# Predictions of a model fitted to DFT for real and hypothetical materials

With ML-r2SCAN+rVV10, we obtain for amorphous Nb45Si40B15 oxynitride with 50% N (remark: a learned potential made the glass) a Young's modulus of elasticity of 124 GPa.